# ML estimates for materials that may not exist (not calculations)

Calculations on a-Mg-Hf-Al-O (cation ratio Mg:Hf:Al = 70:23:7) with ML-r²SCAN+rVV10 (remark: a learned potential made the glass) yield a density (d) of 5.04 g/cm^3.
Calculations on amorphous Si21Se42S22Te15 with ML-r²SCAN with HSE06's shift (remark: a learned potential made the glass; this method failed a lab check) yield a predicted Tauc gap energy E_T of 1.38 eV.
Calculations on a KMoSbO6(011) slab (Ima2, No. 46) with ML-r²SCAN yield a surface energy of 0.79 J/m^2.
Calculations on a MgPtO3(10-11) slab (R-3, No. 148) (from the bulk band edges) with ML-r²SCAN yield an ionisation energy of 6.72 eV.
Calculations on the Ga–Ni antisite pair in Ni4ZnGa3 (P4/mmm, No. 123) (charge: 0) with ML-r²SCAN yield a close anti-site pair energy of 1.06 eV.
Calculations on La0.9Ga0.1O1.5/MoTe2 monolayer with ML-r²SCAN with hybrid band edges (remark: a learned potential made the glass; this method failed a lab check) yield a conduction-band offset ΔE_c (La0.9Ga0.1O1.5 minus MoTe2) of 3.12 eV.
With ML-r²SCAN, we obtain for a dilute Sb dopant in Nb (Im-3m, No. 229) a ΔH_sol (elemental solute reference) of -1.06 eV.
With ML-r²SCAN+rVV10, we obtain for AgTcO2H4 (P-421m, No. 113) an electron effective mass of 1.69 mₑ.